# Values estimated by a neural network

crystal  symmetry  case  method  remark  result
Pb0.5Sr0.5ZrO3/PbHf0.5Zr0.5O3, strained to SrSnO3 (001)  -  -  an ML model of a dielectric-dependent hybrid + spin-orbit coupling  this method failed a lab check  conduction band offset of PbZr0.5Hf0.5O3 with respect to Sr0.5Pb0.5ZrO3 -1.02 eV
CrBa2O4  P-1, triclinic  -  ML-r2SCAN  -  compression modulus 72 GPa
Cu3In3Sc2Y4  P4/mmm, tetragonal  neutral Sc vacancy (V_Sc), μ_Sc at the Sc-rich limit  ML-r2SCAN  -  formation energy 1.57 eV
(100)-oriented alpha-Ca2P2O7 surface  -  from the bulk band edges  ML-r2SCAN  -  IP 6.76 eV
SSe3  Pbcm, orthorhombic  -  ML-HSE06+D3  -  estimated Eg 1.80 eV
AlN(000-1) covered by YNi3  -  -  ML-r2SCAN  -  interface energy per unit area 1.63 J m⁻²
FeTl2GeTe4  P212121, orthorhombic  -  ML-r2SCAN+rVV10  without LO-TO splitting  highest-frequency Γ mode without LO–TO splitting 257 cm-1
ML Bi2Te3/Co(0001)  -  -  ML-r2SCAN+rVV10  -  rigid work of separation 1.39 J m⁻²
MnLa2PN  P21/m, monoclinic  -  ML-HSE06  -  estimated Eg 0.00 eV
non-crystalline 83ZrO2·9HfO2·8SiO2  -  -  ML-r2SCAN with HSE06's shift  a learned potential made the glass; this method failed a lab check  estimated Tauc bandgap Eg 5.15 eV
amorphous Ge40As24Sb36  -  -  ML-r2SCAN with HSE06's shift  a learned potential made the glass; this method failed a lab check  estimated Tauc bandgap Eg 0.27 eV
Cr  Im-3m, cubic  dilute-limit Sn incorporation  ML-r2SCAN  -  enthalpy of solution from the pure element 1.06 eV